# Predictions of a model fitted to DFT for possibly hypothetical materials

Within ML-HSEsol, TaAg16Ga8Sn7Te32 [No. 81] is found to have a magnetic moment of 0.001 Bohr magnetons per atom.
Within ML-r2SCAN, Li4Mg(NH2)6 [C2221] is found to have a specific heat at constant volume at 298 K of 1.50 J/g·K.